At the ML-r2SCAN shifted to the HSE06 gap level, Ca$_3$Gd$_6$Dy$_2$Al$_2$Te$_{18}$ [P2$_1$] shows a refractive index at long wavelengths of 2.88.

According to ML-r2SCAN+rVV10 shifted to the HSE06 gap, Cs2ZnSnTe4 [I-42m] has a refractive index at long wavelengths of 2.56.